Surrogate-model predictions

- PaAs(100) on CaCd2P2(10-11): surrogate r²SCAN+rVV10 (remark: this method failed a lab check: work of separation) W_sep 1.29 J/m2
- LaMg(100) on gallium(111): surrogate r²SCAN+rVV10 W_sep 2.7 J/m2
- P-6m2 MoP(10-11) on P4/mmm TiAl(110): surrogate r²SCAN+rVV10 W_sep 4.01 J/m2
- magnesium tantalate (100) on silver indium oxide (01-12): surrogate r²SCAN+rVV10 W_sep 0.76 J/m2
- C2/m TiO(001) on Pm-3m LiTl(111): surrogate r²SCAN+rVV10 W_sep 1.61 J/m2
- ZrIr3(110) on Ta3Al2C(110): surrogate r²SCAN+rVV10 W_sep 5.76 J/m2
- P42/mnm MoO2(100) on I-42m Cu2CdSnTe4(101): surrogate r²SCAN+rVV10 (remark: this method failed a lab check: work of separation) W_sep 0.55 J/m2
- nickel monoboride (010) on tantalum tetratelluride (100): surrogate r²SCAN+rVV10 W_sep 1 J/m2
- Ag5SbS4(110) on strontium chloride (111): surrogate r²SCAN+rVV10 W_sep 0.2 J/m2
- YGe3(010) on Sr2Sn(001): surrogate r²SCAN+rVV10 (remark: this method failed a lab check: work of separation) W_sep 1.49 J/m2
- Y4C5(010) on molybdenum(100): surrogate r²SCAN+rVV10 W_sep 4.04 J/m2
- CdZnTe2(100) [zincblende (110)] on RbSmO2(10-14): surrogate r²SCAN+rVV10 W_sep 0.46 J/m2
- P63/mmc C(0001) on P213 FeSi(110): surrogate r²SCAN+rVV10 (remark: this method failed a lab check: work of separation) W_sep 0.3 J/m2
- LiAlSi(100) on lanthanum oxyfluoride (001): surrogate r²SCAN+rVV10 W_sep 1.82 J/m2
- magnesium cyanamide (11-20) on barium tungstate (101): surrogate r²SCAN+rVV10 W_sep 0.81 J/m2
- lead(111) on Ti2Se(010): surrogate r²SCAN+rVV10 W_sep 1.86 J/m2